Estimates for ideal, clean interfaces

Hf(0001) deposited on SrZnO2(100)
functional: estimated r2SCAN+rVV10
remark: this method failed a lab check: work of separation
work per unit area to separate the interface into two free surfaces: 2.6 J/m^2

SrMg(110) deposited on InSb(110)
functional: estimated r2SCAN+rVV10
remark: this method failed a lab check: work of separation
work per unit area to separate the interface into two free surfaces: 1.3 J/m^2

Ni3S2(01-12) deposited on MgAg(110)
functional: estimated r2SCAN+rVV10
work per unit area to separate the interface into two free surfaces: 2.2 J/m^2

SnO2(100)–Ag(001) interface
functional: estimated r2SCAN+rVV10
remark: this method failed a lab check: a work of adhesion's change between two substrates
reversible work per unit area to separate the interface into two free surfaces: 1 J/m^2

baddeleyite-type ZrO2(−111)–Sc(0001) interface
functional: estimated r2SCAN+rVV10
remark: this method failed a lab check: a work of adhesion's change between two substrates
reversible work per unit area to separate the interface into two free surfaces: 2.3 J/m^2

Ag2O(110) deposited on BaS(100)
functional: estimated r2SCAN+rVV10
work per unit area to separate the interface into two free surfaces: 1.2 J/m^2

ScB2(0001) deposited on NdAlO3(0001)
functional: estimated r2SCAN+rVV10
remark: this method failed a lab check: work of separation
work per unit area to separate the interface into two free surfaces: 2.3 J/m^2

ThSe(100) deposited on Hf2Si(001)
functional: estimated r2SCAN+rVV10
work per unit area to separate the interface into two free surfaces: 2.2 J/m^2

P6/mmm SrPd5(10-10) on Pnma TiSi(001)
functional: estimated r2SCAN+rVV10
work per unit area to separate the interface into two free surfaces: 3.7 J/m^2

TaB2(0001) deposited on Rb2SnCl6(111)
functional: estimated r2SCAN+rVV10
remark: this method failed a lab check: work of separation
work per unit area to separate the interface into two free surfaces: 1.6 J/m^2

Pm-3m PrHg(110) on Fm-3m LaMg3(110)
functional: estimated r2SCAN+rVV10
work per unit area to separate the interface into two free surfaces: 1.8 J/m^2

CaBr2(110) deposited on hexagonal MoTe2(0001)
functional: estimated r2SCAN+rVV10
work per unit area to separate the interface into two free surfaces: 0.2 J/m^2